Neural-network predictions (not simulated directly).

[ML-r2SCAN+rVV10] non-crystalline SiN:H (22 at.% Si, 39 at.% N and 39 at.% H, density 2.701 g/cm³) (remark: a learned potential made the glass): E = 195 GPa